Estimates, from a fitted model

For each compound: ML-estimated lattice constant a [Å]; ML-estimated atomic volume [Å³]
Y2HfNbO7 (space group Fd-3m) | 9.87 12.71
CoBr3O9 (space group P6_3) | 8.40 15.10
KGa3H10 (space group P6_3mc) | 6.94 14.94
Ca13B6P12H8 (space group P6_3/m) | 6.083 18.28
CsHfCl6 (space group R-3) | 9.21 30.1
Ba2PdI2O2 (space group I4/mmm) | 4.338 26.4
Tb3CN (space group Pm-3m) | 4.378 18.78
GdRh3B0.2Si0.8 (space group Pm-3m) | 4.771 15.39
Ti0.24Ga0.17Zr0.085Er0.085Mn0.17Ni0.17Fe0.08 (space group P6_3/mmc) | 7.36 15.44
Ho7AlNi4Ge12 (space group P4/m) | 9.30 18.35
Sr2InBrN2 (space group R-3m) | 3.944 21.1
Cs2NaPrCl6 (space group Fm-3m) | 11.03 32.2
Co1.29Cr0.71FeGe (space group Fm-3m) | 5.656 11.79
BrSb2O6 (space group P321) | 5.901 14.90
K2Rb4ZnSi2O8 (space group P4_2/mnm) | 10.09 17.65
LiAl4InS8 (space group F-43m) | 9.56 18.79
EuMgAs2 (space group P4/nmm) | 4.530 24.4
Ba1.86Ca0.14NiWO6 (space group I4/m) | 7.13 13.08
ScMnSb2 (space group P4/nmm) | 4.101 22.2
VLi3 (space group Pm-3m) | 4.231 18.25
Co3Pd20As6 (space group Fm-3m) | 7.04 14.73
LaCu2Bi (space group P6_3/mmc) | 4.648 21.8
NdGaSO6 (space group P-31c) | 5.280 12.05
W3Pb1.97Mg0.03S2 (space group R-3m) | 7.31 20.4